Note: every value here is a machine-learned estimate of the named method's result; none was calculated or measured. Some random noise has been added.

Question: For an interface between Li and Ge(111) containing the Sn_Ge substitutional defect (remark: an idealized interface), what is the segregation energy (final minus initial energy as the dopant leaves the semiconductor interior for the best interface site) in ML-estimated r2SCAN? Answer: -0.5 eV.
If you need the interfacial dopant segregation energy for the RhSi/Ge(001) interface with the Sb_Ge substitutional defect (remark: an idealized interface), ML-estimated r2SCAN gives -1.07 eV.
For PtSn4 (relaxed from COD 1522862) on SiGe(110) with a substitutional S atom at the interface (remark: an idealized interface), the ML-estimated r2SCAN bulk-to-interface transfer energy (dopant energy at the best interface site minus that in the semiconductor) is -2.3 eV.
Estimated segregation energy (negative when the best interface site is more stable than a site inside the semiconductor) for an extra Sc atom between lattice sites at the interface between HfZn2 and Si(001) (remark: an idealized interface) (ML-estimated r2SCAN): -2.66 eV.
Modelling O at an interstitial site at the Pd/Si(110) interface (remark: an idealized interface) with ML-estimated r2SCAN, one finds that the dopant segregation energy (best interface site relative to the semiconductor interior, negative if the interface is preferred) is -0.3 eV.
With exchange and correlation described by ML-estimated r2SCAN, the interface segregation energy (lowest-energy interface site minus semiconductor bulk site) for a substitutional C atom at the plane of contact between Gd3Si5 and Ge(001) (remark: an idealized interface) is -2.6 eV.
This section concerns the IrO2/Ge(001) interface with substitutional Al (remark: an idealized interface), whose best-site segregation energy (interface minus semiconductor interior) in ML-estimated r2SCAN is -2.9 eV.
ML-estimated r2SCAN best-site segregation energy (interface minus semiconductor interior) for an interstitial Sc atom at the plane of contact between MoIr (relaxed from COD 1523679) and SiGe(001) (remark: an idealized interface): -3.60 eV.
